1. RbGaS2 (C2/c), (001) surface: ML-r²SCAN+rVV10 ionization potential 5.28 eV
2. BaSnS₃(011) (Pnma): ML-r2SCAN ionization potential 5.56 eV